C6H11N7O4 in P-1 was studied in ML-HSE, where its predicted SOC-corrected band gap equals 4.05 eV.